formula; symmetry; theory; ionization potential [eV]
triclinic Ca2Hf5O12 (0 0 1) surface; P-1, #2; ML-r²SCAN; 6.66